rhombohedral La$_{3}$SbO$_{6}$ (space group No. 148), paired Sb-on-La and La-on-Sb antisites, charge: 0 by ML-DFT-r2SCAN -> energy to exchange two nearby atoms 0.93 eV
orthorhombic Ni$_{3}$S (space group No. 62), paired S-on-Ni and Ni-on-S antisites, charge: 0 by ML-DFT-r2SCAN -> energy to exchange two nearby atoms 3.18 eV
cubic Li$_{3}$Au (space group No. 225), paired Li-on-Au and Au-on-Li antisites, charge: 0 by ML-DFT-r2SCAN -> energy to exchange two nearby atoms 0.81 eV
trigonal Ce$_{4}$CdCu$_{2}$O$_{10}$ (space group No. 149), paired Cu-on-Cd and Cd-on-Cu antisites, charge: 0 by ML-DFT-r2SCAN -> energy to exchange two nearby atoms 0.58 eV
PdTi3Sn12O32 (space group Fmmm), Sn and Pd on each other's sites, charge: 0 by ML-DFT-r2SCAN -> energy to exchange two nearby atoms -0.10 eV
trigonal Ga$_{2}$Se (space group No. 157), paired Ga-on-Se and Se-on-Ga antisites, charge: 0 by ML-r2SCAN+rVV10 -> energy to exchange two nearby atoms 1.02 eV
hexagonal Ba$_{2}$CuSi$_{3}$ (space group No. 189), paired Cu-on-Si and Si-on-Cu antisites, charge: 0 by ML-DFT-r2SCAN -> energy to exchange two nearby atoms 0.97 eV
rhombohedral HgCaMg$_{2}$ (space group No. 166), paired Hg-on-Ca and Ca-on-Hg antisites, charge: 0 by ML-r2SCAN+rVV10 -> energy to exchange two nearby atoms 1.91 eV